Task: estimate the ML-r2SCAN+rVV10 result for germanium-silicon-nitrogen-oxygen glass (65 at.% Ge, 12 at.% Si, 18 at.% N and 5 at.% O, mass density 2.034 g cm⁻³) (remark: a learned potential made the glass).
Answer: Young's modulus of elasticity 90 GPa

Task: estimate the ML-r2SCAN+rVV10 result for orthorhombic CsAgCu$_{2}$Br$_{4}$ (space group I222).
Answer: heat of formation -0.8 eV atom⁻¹

Q: What does ML-r2SCAN give for tetragonal Ho$_{3}$Hf$_{2}$Mg$_{4}$FeB$_{19}$ (space group I4mm)?
A: The ħω_p is 2.7 eV.

Task: estimate the ML-r2SCAN result for the (100) surface of Ba4LaBiTa2O12 (space group P21).
Answer: surface formation energy 0.8 J/m²

Task: estimate the ML-r2SCAN result for Li3Mg2Be2Al3S10 (space group I-42d).
Answer: heat of formation -1.4 eV atom⁻¹

Q: What does ML-r2SCAN give for IAg2GaS4 (space group I222)?
A: The ε$_{elec}$ from r2SCAN is 7.4.

Task: estimate the ML-r2SCAN+rVV10 with HSE06 band edges result for the BeO(11$\bar{2}$0) (wurtzite structure)–V(110) interface.
Answer: electron Schottky barrier 4.7 eV

Q: What does ML-r2SCAN give for Tm and W on each other's sites in Tm2W2O9 (space group P-1) (charge: 0)?
A: The defect formation energy E$_{form}$ of a closely spaced antisite pair is 3.7 eV.

Q: What does ML-r2SCAN+rVV10 give for the IrO$_{2}$(100) (rutile structure)–TiN(001) interface (remark: this method failed a lab check)?
A: The work of separation (WoS) is 3.2 J/m².

Q: What does ML-r2SCAN give for tetragonal EuAg$_{5}$F$_{8}$ (space group I$\bar{4}$m2)?
A: The shear modulus is 12 GPa.

Task: estimate the ML-HSE06 with spin–orbit coupling result for Si0.125Ge0.875/Zn0.1875Cd0.8125S on Si0.5Ge0.5(001) (remark: this method failed a lab check).
Answer: band offset VBM(Si$_{0.125}$Ge$_{0.875}$) − VBM(Zn$_{0.1875}$Cd$_{0.8125}$S) 1.8 eV

Task: estimate the ML-r2SCAN+rVV10, averaged at 300 K result for monoclinic MgCo$_{2}$S$_{4}$ (space group C2/c).
Answer: average hole effective mass 1.8 mₑ

Q: What does ML-r2SCAN give for monoclinic Be$_{2}$Sn$_{2}$As$_{3}$P (space group C2)?
A: The orientation-averaged linear expansion coefficient α(300 K) is 6 10⁻⁶/K.

Task: estimate the ML-r2SCAN+rVV10 result for amorphous Sn12Te88 (remark: a learned potential made the glass).
Answer: mass density (ρ) 5.9 g/cm³

Task: estimate the ML-r2SCAN result for CoGa3 on AlGaN2(0001).
Answer: interface energy E$_{int}$ 1.3 J/m²

Q: What does ML-r2SCAN give for a v$_{\mathrm{Hf}}$ (q = 0) center in hexagonal Hf$_{2}$V$_{6}$Te$_{11}$S$_{9}$ (space group P$\bar{6}$m2) (in the hafnium-rich limit)?
A: The formation energy E$_{f}$ is 5.9 eV.

Task: estimate the ML-HSE06 with spin–orbit coupling result for In0.3125Ga0.6875As0.75Sb0.25/AlAs0.5625Sb0.4375 on In0.25Al0.75As0.75Sb0.25(001) (remark: this method failed a lab check).
Answer: band offset VBM(In$_{0.3125}$Ga$_{0.6875}$As$_{0.75}$Sb$_{0.25}$) − VBM(AlAs$_{0.5625}$Sb$_{0.4375}$) 0.4 eV

Task: estimate the ML-r2SCAN+rVV10 result for the monoclinic Ba(IO$_{3}$)$_{2}$(10$\bar{2}$) surface (space group P2$_{1}$/c).
Answer: VBM depth below vacuum 6.6 eV

Q: What does ML-r2SCAN+rVV10 give for La-Zr-Hf-O glass (cation ratio La:Zr:Hf = 59:35:6) (remark: a learned potential made the glass)?
A: The Young's modulus of elasticity is 98 GPa.

Q: What does ML-r2SCAN+rVV10 give for rhombohedral BaSr$_{3}$Zn$_{4}$Sn$_{19}$ (space group R3m)?
A: The estimated E$_{g}$ is 0.0 eV.

Task: estimate the ML-r2SCAN result for the monoclinic Hf$_{8}$C$_{2}$O(111) surface (space group C2/m).
Answer: surface formation energy 2.2 J/m²

Q: What does ML-r2SCAN+rVV10 give for the tetragonal Ag$_{2}$CuTaSe$_{4}$(100) surface (space group P$\bar{4}$2m)?
A: The surface formation energy is 0.5 J/m².

Q: What does ML-r2SCAN give for rhombohedral Zr$_{8}$C$_{5}$Sb$_{3}$ (space group R$\bar{3}$m)?
A: The ħω_p is 4.1 eV.

Q: What does ML-r2SCAN+rVV10 with HSE06 band edges give for monolayer WS2 on PdBi2 (remark: this method failed a lab check)?
A: The electron Schottky barrier is 0.3 eV.